Machine-learning estimates, not calculations

[surrogate HSE06] α-Al2O3 in R-3c, nearest-neighbor pair of a Fe_i interstitial and Fe substituting for Al: binding energy of the neutral pair = 2.12 eV
[ML-estimated HSE06] wurtzite GaN, Ag_Ga-As_N complex: fixed-charge binding energy for Ag_Ga(+1) + As_N(+1) + 2 h⁺ → Ag_Ga–As_N(+4) = 1.85 eV